Crystal & Space group & Method & Hole DOS effective mass [mₑ] \\
\hline
Mg3Al2N4 & C2/c & ML-r2SCAN+rVV10 & 2.39 \\
GdY7O12 & I212121 & ML-r2SCAN & 6.4 \\